Machine-learning estimates, not calculations

P63/mmc MoSe2(0001) on P63/mmc InGaO3(0001) by ML-estimated r²SCAN+rVV10 -> W_sep 0.35 J m-2
hexagonal Tm(10-11) with an orthorhombic V3B4(110) overlayer by ML-estimated r²SCAN+rVV10 -> W_sep 3.75 J m-2
cubic GaN(110) with an orthorhombic Hf3AlN(010) overlayer by ML-estimated r²SCAN+rVV10 (remark: this method failed a lab check: work of separation) -> W_sep 3.94 J m-2
α-V3S(110) with a cubic TiC(100) overlayer by ML-estimated r²SCAN+rVV10 -> W_sep 4.19 J m-2